Predictions of a model fitted to DFT for known or invented materials.

Calculations on GaNi2Zr2Sb [R3m] (temperature: 300) with ML-r2SCAN+rVV10 yield a mean lattice thermal conductivity with one isotope of each element at 300 K by the Boltzmann equation in r2SCAN of 13.0 W/(m K).